Rough figures, taken from calculations and perturbed at random

Formula  Space group  Case  Functional  Remark  Result
alpha-Al2O3  R-3c  Ge on Al's site next to Y on Al's site  approximate HSE06 hybrid DFT  -  binding energy of the complex for Ge_Al′ + Y_Al^× -> (Ge_Al-Y_Al)′ (isolated defects minus complex) -0.04 eV
diamond (carbon)  -  hydrogen–magnesium complex (H_i–Mg_C)  approximate HSE06 hybrid DFT  -  binding energy of the complex for Mg_C^× + H_i^× -> (Mg_C-H_i)^× (isolated defects minus complex) 3.75 eV
hafnium(IV) oxide  Pca2_1, orthorhombic  fluorine–carbon complex (FO–CO)  approximate HSE06 hybrid DFT  -  binding energy of the complex for C_O′′ + F_O′ -> (C_O-F_O)′′′ (isolated defects minus complex) 0.1 eV
diamond-cubic Ge  Fd-3m  Al on Ge's site next to As on Ge's site  approximate HSE06 hybrid DFT  -  binding energy of the complex for Fermi energy at the valence band edge (isolated defects minus complex) 0.43 eV
rutile tin(IV) oxide  -  zinc–niobium complex (ZnSn–NbSn)  approximate HSE06 hybrid DFT  -  binding energy of the complex for neutral pair from neutral constituents (isolated defects minus complex) 2.85 eV
2H-MoS2  P63/mmc  C on S's site next to C on S's site  approximate HSE06 hybrid DFT  -  binding energy of the complex for C_S′ + C_S^× -> (C_S-C_S)′ (isolated defects minus complex) 0.92 eV
α-quartz SiO2  P3221  C on O's site next to Hf on Si's site  approximate HSE06 hybrid DFT  C_O–Hf_Si(+4) can rearrange into a lower defect; C_O–Hf_Si(+4) has rearranged away from the named sites; C_O–Hf_Si(+4) may not be converged; the host may rearrange around C_O–Hf_Si(+4)  binding energy of the complex for C_O^•• + Hf_Si^× + 2 h⁺ -> (C_O-Hf_Si)^•••• (isolated defects minus complex) 2.43 eV
wurtzite aluminium nitride  P6_3mc, hexagonal  vacancy–calcium complex (VN–CaAl)  approximate HSE06 hybrid DFT  -  binding energy of the complex for Ca_Al′ + Va_N^• -> (Ca_Al-Va_N)^× (isolated defects minus complex) 1.38 eV
wurtzite zinc monoxide  -  vacancy–lithium complex (VO–LiZn)  approximate HSE06 hybrid DFT  Li_Zn probably holds its hole too weakly here  binding energy of the complex for Li_Zn′ + Va_O^•• -> (Li_Zn-Va_O)^• (isolated defects minus complex) 1.66 eV
bixbyite In2O3  Ia-3  C on O's site next to interstitial H  approximate HSE06 hybrid DFT  the host may rearrange around C_O–H_i(+5); C_O–H_i(+5) may not be converged; the host may rearrange around C_O(+4)  binding energy of the complex for C_O^•••• + H_i^• -> (C_O-H_i)^••••• (isolated defects minus complex) -1.07 eV
zinc-blende AlAs  F-43m  Si on Al's site next to a vacancy of As  approximate HSE06 hybrid DFT  Si_Al–v_As can rearrange into a lower defect  binding energy of the complex for Si_Al^• + Va_As′ -> (Si_Al-Va_As)^× (isolated defects minus complex) 0.87 eV
HfZrO4  Pc  Sr on Hf's site next to Y on Hf's site, an ordered alloy  approximate HSE06 hybrid DFT  -  binding energy of the complex for neutral pair from neutral constituents (isolated defects minus complex) 0.1 eV
indium gallium zinc oxide  P2/m, monoclinic  tungsten–tin complex (WIn–SnGa), ordered alloy phase  approximate HSE06 hybrid DFT  Sn_Ga–W_In(+4) can rearrange into a lower defect; Sn_Ga–W_In(+4) may not be converged; W_In(+3) may not be converged  binding energy of the complex for Fermi energy at mid-gap (isolated defects minus complex) -0.65 eV
α-quartz GeO2  P3121  Al on Ge's site next to Hf on Ge's site  approximate HSE06 hybrid DFT  -  binding energy of the complex for Al_Ge′ + Hf_Ge^× -> (Al_Ge-Hf_Ge)′ (isolated defects minus complex) -0.21 eV
diamond cubic elemental silicon  Fd-3m, cubic  selenium–antimony complex (SeSi–SbSi)  approximate HSE06 hybrid DFT  -  binding energy of the complex for Sb_Si^• + Se_Si^• -> (Sb_Si-Se_Si)^•• (isolated defects minus complex) -0.14 eV
ZB indium monophosphide  -  vacancy–sulfur complex (VIn–SP)  approximate HSE06 hybrid DFT  S_P–v_In(+1) can rearrange into a lower defect; S_P–v_In can rearrange into a lower defect; v_In(0) can rearrange into a lower defect; the host may rearrange around v_In(0); v_In can rearrange into a lower defect  binding energy of the complex for S_P^• + Va_In^× -> (S_P-Va_In)^• (isolated defects minus complex) 0.14 eV
monoclinic zirconium(IV) oxide  P2_1/c, monoclinic  niobium–hafnium complex (NbZr–HfZr)  approximate HSE06 hybrid DFT  -  binding energy of the complex for Hf_Zr^× + Nb_Zr^• -> (Hf_Zr-Nb_Zr)^• (isolated defects minus complex) -0.14 eV
alpha-tin(II) oxide  P4/nmm, tetragonal  hydrogen–nitrogen complex (H_i–N_O)  approximate HSE06 hybrid DFT  -  binding energy of the complex for N_O′ + H_i^• -> (N_O-H_i)^× (isolated defects minus complex) 0.67 eV
3C-carborundum  -  oxygen–aluminum complex (OC–AlSi)  approximate HSE06 hybrid DFT  -  binding energy of the complex for Al_Si′ + O_C^•• -> (Al_Si-O_C)^• (isolated defects minus complex) 2.14 eV
alpha-gallium mononitride  -  scandium–iron complex (ScGa–FeGa)  approximate HSE06 hybrid DFT  -  binding energy of the complex for Fe_Ga^× + Sc_Ga^× + h⁺ -> (Fe_Ga-Sc_Ga)^• (isolated defects minus complex) 0.31 eV
zircon (ZrSiO4)  -  vacancy–lanthanum complex (VO–LaZr)  approximate HSE06 hybrid DFT  -  binding energy of the complex for La_Zr′ + Va_O′ -> (La_Zr-Va_O)′′ (isolated defects minus complex) -0.04 eV
anatase titanium(IV) oxide  I4_1/amd, tetragonal  hydrogen–niobium complex (H_i–Nb_Ti)  approximate HSE06 hybrid DFT  -  binding energy of the complex for Nb_Ti^• + H_i^• -> (Nb_Ti-H_i)^•• (isolated defects minus complex) -0.29 eV
beta-gallium sesquioxide  C2/m, monoclinic  indium–beryllium complex (InGa–BeGa)  approximate HSE06 hybrid DFT  -  binding energy of the complex for Be_Ga′ + In_Ga^× -> (Be_Ga-In_Ga)′ (isolated defects minus complex) -0.17 eV
zinc-blende gallium monoarsenide  F-43m, cubic  vacancy–beryllium complex (VAs–BeGa)  approximate HSE06 hybrid DFT  v_As can rearrange into a lower defect  binding energy of the complex for Be_Ga′ + Va_As^••• -> (Be_Ga-Va_As)^•• (isolated defects minus complex) 1.26 eV
beta-trisilicon tetranitride  -  magnesium–carbon complex (MgSi–CN)  approximate HSE06 hybrid DFT  C_N–Mg_Si can rearrange into a lower defect  binding energy of the complex for C_N′ + Mg_Si′′ -> (C_N-Mg_Si)′′′ (isolated defects minus complex) -2.01 eV
CuAu-I ordered InGaAs2  P-4m2, tetragonal  gallium–arsenic divacancy (VGa–VAs), ordered alloy phase  approximate HSE06 hybrid DFT  v_Ga can rearrange into a lower defect  binding energy of the complex for Va_As^• + Va_Ga′ -> (Va_As-Va_Ga)^× (isolated defects minus complex) 1.81 eV
zinc-blende CdTe  F-43m  In on Cd's site next to a vacancy of Te  approximate HSE06 hybrid DFT  -  binding energy of the complex for In_Cd^• + Va_Te^× + 2 e⁻ -> (In_Cd-Va_Te)′ (isolated defects minus complex) 0.46 eV
B1 magnesium monoxide  -  hydrogen–scandium complex (H_i–Sc_Mg)  approximate HSE06 hybrid DFT  -  binding energy of the complex for neutral pair from neutral constituents (isolated defects minus complex) 3.73 eV
α-calcium difluoride  -  oxygen–lanthanum complex (OF–LaCa)  approximate HSE06 hybrid DFT  the host may rearrange around La_Ca–O_F(-2); the host may rearrange around La_Ca(-1)  binding energy of the complex for La_Ca′ + O_F′ -> (La_Ca-O_F)′′ (isolated defects minus complex) -0.19 eV